Properties predicted by machine learning for possibly hypothetical materials (not simulated directly):

We ran ML-r²SCAN on a NiAs2 contact on O-terminated diamond (100) and found that its specific interface energy γ_i is -0.86 J/m2.